Surrogate-model predictions

Task: estimate the ML-predicted r2SCAN+rVV10 result for hexagonal LiPd (0001) on a hexagonal VB2 (10-11) substrate.
Answer: work of separation W_sep 2.79 J m⁻²

Task: estimate the ML-predicted r2SCAN+rVV10 result for F-43m CdTe(100) on F-43m HfPdSn(110).
Answer: work of separation W_sep 1.62 J m⁻²

Task: estimate the ML-predicted r2SCAN+rVV10 result for Pnma SrRuO3(100) on Pm-3m BaMoO3(110).
Answer: work of separation W_sep 3.7 J m⁻²

Q: What does ML-predicted r2SCAN+rVV10 give for Al (111) on a PbO (001) (litharge type) substrate (remark: this method failed a lab check: a work of adhesion's change between two substrates)?
A: The work of separation W_sep is 0.45 J m⁻².

Q: What does ML-predicted r2SCAN+rVV10 give for I4/mcm W2B(001) on R-3m Ba2NF(10-14) (remark: this method failed a lab check: work of separation)?
A: The work of separation W_sep is 2.09 J m⁻².

Task: estimate the ML-predicted r2SCAN+rVV10 result for rhombohedral SrCN2 (01-12) on an orthorhombic Ge2ON2 (110) substrate.
Answer: work of separation W_sep 1.2 J m⁻²

Task: estimate the ML-predicted r2SCAN+rVV10 result for tetragonal W5Si3 (110) on a cubic K2PdCl6 (110) substrate (remark: this method failed a lab check: work of separation).
Answer: work of separation W_sep 1.62 J m⁻²

Q: What does ML-predicted r2SCAN+rVV10 give for Pt3Sn (111) on an IrO2 (101) (rutile type) substrate (remark: this method has passed no lab check, and failed one on pairs that react)?
A: The work of separation W_sep is 2.2 J m⁻².

Q: What does ML-predicted r2SCAN+rVV10 give for tetragonal TiH2 (101) on a cubic Ti2C (111) substrate?
A: The work of separation W_sep is 3.99 J m⁻².

Task: estimate the ML-predicted r2SCAN+rVV10 result for hcp Os (0001) on a hexagonal Nb5N6 (0001) substrate.
Answer: work of separation W_sep 2.74 J m⁻²

Task: estimate the ML-predicted r2SCAN+rVV10 result for body-centered tetragonal In (110) on a cubic Ca3SnO (100) substrate (remark: this method failed a lab check: work of separation).
Answer: work of separation W_sep 1.23 J m⁻²

Q: What does ML-predicted r2SCAN+rVV10 give for Fm-3m Co2MnSi(110) on Pnma CaZrO3(001) (remark: this method failed a lab check: work of separation)?
A: The work of separation W_sep is 1.52 J m⁻².

Task: estimate the ML-predicted r2SCAN+rVV10 result for rock-salt LiI (100) on a tetragonal PrOBr (001) substrate.
Answer: work of separation W_sep 0.38 J m⁻²

Task: estimate the ML-predicted r2SCAN+rVV10 result for tetragonal Hf2Ge (112) on a tetragonal W5Si3 (101) substrate.
Answer: work of separation W_sep 4.41 J m⁻²

Task: estimate the ML-predicted r2SCAN+rVV10 result for rutile IrO2 (110) on an orthorhombic RuB2 (001) substrate.
Answer: work of separation W_sep 2.43 J m⁻²

Task: estimate the ML-predicted r2SCAN+rVV10 result for cubic HoTl (110) on a fcc Ni (110) substrate.
Answer: work of separation W_sep 3.46 J m⁻²

Task: estimate the ML-predicted r2SCAN+rVV10 result for trigonal Ta2C (01-11) on a hexagonal Dy (0001) substrate.
Answer: work of separation W_sep 3.06 J m⁻²

Task: estimate the ML-predicted r2SCAN+rVV10 result for hexagonal Ru (10-10) on an orthorhombic Ru2Si (001) substrate.
Answer: work of separation W_sep 4.87 J m⁻²

Task: estimate the ML-predicted r2SCAN+rVV10 result for Fddd TiSi2(001) on P63/mmc NbSe2(0001).
Answer: work of separation W_sep 1.24 J m⁻²

Task: estimate the ML-predicted r2SCAN+rVV10 result for hexagonal LiPd (10-10) on a hexagonal Ti (0001) substrate.
Answer: work of separation W_sep 4.2 J m⁻²

Q: What does ML-predicted r2SCAN+rVV10 give for fcc Ag (111) on a tetragonal SrWO4 (101) substrate (remark: this method failed a lab check: work of separation)?
A: The work of separation W_sep is 0.5 J m⁻².

Q: What does ML-predicted r2SCAN+rVV10 give for P63/mmc LiO(11-20) on Fm-3m NaCl(110)?
A: The work of separation W_sep is 0.96 J m⁻².

Q: What does ML-predicted r2SCAN+rVV10 give for P4/mmm CoPt(101) on R-3m KBiS2(10-14) (remark: this method failed a lab check: work of separation)?
A: The work of separation W_sep is 1.53 J m⁻².

Q: What does ML-predicted r2SCAN+rVV10 give for Im-3m Nb(110) on Fm-3m VN(100)?
A: The work of separation W_sep is 3.2 J m⁻².